ML-r2SCAN+rVV10 shifted to the HSE06 gap gives C11H12Cl3Cr2O2GeS (P-1) a refractive index in the long-wavelength limit of 1.92.
ML-r2SCAN+U shifted to the HSE06 gap predicts that YMo2Br11 (Ibam) has a refractive index in the long-wavelength limit of 2.25.
ML-r2SCAN+rVV10 shifted to the HSE06 gap predicts that C$_{16}$H$_{16}$N$_{2}$ (No. 114) has a refractive index in the long-wavelength limit of 1.78.
ML-r2SCAN+rVV10 shifted to the HSE06 gap gives AgIn$_{31}$P$_{31}$I (No. 160) a refractive index in the long-wavelength limit of 3.01.
ML-r2SCAN shifted to the HSE06 gap predicts that CaB$_{2}$H$_{8}$ (No. 7) has a refractive index in the long-wavelength limit of 1.64.
ML-r2SCAN+rVV10 shifted to the HSE06 gap gives FrLaTiS4 (P21/m) a refractive index in the long-wavelength limit of 2.27.
ML-r2SCAN shifted to the HSE06 gap predicts that PtSbP (No. 198) has a refractive index in the long-wavelength limit of 4.75.
ML-r2SCAN+rVV10 shifted to the HSE06 gap gives LiPuBr$_{6}$ (No. 12) a refractive index in the long-wavelength limit of 2.27.
ML-r2SCAN+rVV10 shifted to the HSE06 gap gives C$_{11}$H$_{16}$O$_{6}$ (No. 4) a refractive index in the long-wavelength limit of 1.575.
ML-r2SCAN shifted to the HSE06 gap predicts that BaCu$_{2}$SnSeS$_{3}$ (No. 40) has a refractive index in the long-wavelength limit of 2.58.
ML-r2SCAN+U+rVV10 shifted to the HSE06 gap gives K$_{3}$Mn$_{3}$Sn$_{2}$Cl$_{15}$ (No. 12) a refractive index in the long-wavelength limit of 1.83.
ML-r2SCAN shifted to the HSE06 gap predicts that NaTcO$_{4}$ (sodium technetate(VII)) (No. 88) has a refractive index in the long-wavelength limit of 2.04.
ML-r2SCAN shifted to the HSE06 gap predicts that TaMoO4 (I41md) has a refractive index in the long-wavelength limit of 2.89.
ML-r2SCAN shifted to the HSE06 gap + spin-orbit coupling predicts that Ac$_{3}$Al$_{2}$BiSeS$_{8}$ (No. 11) has a refractive index in the long-wavelength limit of 2.63.
ML-r2SCAN shifted to the HSE06 gap gives KHg(SON)$_{3}$ (No. 11) a refractive index in the long-wavelength limit of 1.93.
ML-r2SCAN shifted to the HSE06 gap predicts that K$_{2}$PdS$_{8}$O$_{26}$ (No. 2) has a refractive index in the long-wavelength limit of 1.60.
ML-r2SCAN shifted to the HSE06 gap gives Sr$_{3}$Al$_{2}$O$_{6}$ (tristrontium aluminate) (No. 148) a refractive index in the long-wavelength limit of 1.70.
ML-r2SCAN shifted to the HSE06 gap + spin-orbit coupling predicts that Ca$_{9}$SiBi$_{5}$Te$_{4}$Au$_{3}$ (No. 4) has a refractive index in the long-wavelength limit of 3.66.
ML-r2SCAN+rVV10 shifted to the HSE06 gap gives Sr$_{2}$CaS$_{3}$ (No. 164) a refractive index in the long-wavelength limit of 2.10.
ML-r2SCAN+rVV10 shifted to the HSE06 gap gives Re$_{3}$PoBr$_{7}$ (No. 156) a refractive index in the long-wavelength limit of 2.66.
ML-r2SCAN shifted to the HSE06 gap predicts that KTlCrO$_{4}$ (No. 63) has a refractive index in the long-wavelength limit of 2.06.
ML-r2SCAN shifted to the HSE06 gap + spin-orbit coupling gives KRb6In3Br10 (Cm) a refractive index in the long-wavelength limit of 1.82.
ML-r2SCAN shifted to the HSE06 gap gives Ti$_{2}$ZnSi$_{5}$MoN$_{4}$O$_{12}$ (No. 14) a refractive index in the long-wavelength limit of 1.97.
ML-r2SCAN shifted to the HSE06 gap gives Ca$_{3}$SbP$_{3}$O$_{13}$ (No. 36) a refractive index in the long-wavelength limit of 1.67.
ML-r2SCAN+rVV10 shifted to the HSE06 gap predicts that C24H14F12N4O8Cl2 (P-1) has a refractive index in the long-wavelength limit of 1.72.
ML-r2SCAN+rVV10 shifted to the HSE06 gap gives Nb3N3Br3F3 (Cmc21) a refractive index in the long-wavelength limit of 2.35.
ML-r2SCAN+U shifted to the HSE06 gap predicts that La$_{2}$U$_{2}$O$_{7}$ (No. 227) has a refractive index in the long-wavelength limit of 2.13.
ML-r2SCAN+rVV10 shifted to the HSE06 gap gives Cs$_{2}$Hg$_{2}$S$_{2}$Se (No. 12) a refractive index in the long-wavelength limit of 2.32.
ML-r2SCAN shifted to the HSE06 gap predicts that CaZr$_{2}$SnO$_{6}$ (No. 38) has a refractive index in the long-wavelength limit of 2.13.
ML-r2SCAN+U+rVV10 shifted to the HSE06 gap predicts that KSbBr4 (P-1) has a refractive index in the long-wavelength limit of 2.06.
ML-r2SCAN shifted to the HSE06 gap predicts that Ag$_{2}$Rh$_{2}$TiO$_{6}$ (No. 12) has a refractive index in the long-wavelength limit of 2.48.
ML-r2SCAN shifted to the HSE06 gap predicts that SrCoN$_{3}$ (No. 12) has a refractive index in the long-wavelength limit of 2.60.